Machine-learning estimates for real and hypothetical materials.

Compound	Symmetry	Case	Theory	Remark	Result
ZnSiAg2GeTe4Se2	P2	-	ML-r2SCAN and r2SCAN+rVV10	-	static k value 12.3
Ba3W on amorphous HfO2	-	-	ML-r2SCAN	a learned potential made the glass; this method failed a lab check	effective work function (EWF) 3.25 eV
CdTe(111)B (F-43m) on top of BaSe(100) (Fm-3m)	-	-	ML-r2SCAN+rVV10 with HSE06 band edges	-	valence-band offset (CdTe minus BaSe) 0.66 eV
aluminum carbide (Al4C3)	#166	Mn on the Al site	ML-HSE06	further charges may be stable	E(0/-1) - E_VBM 0.91 eV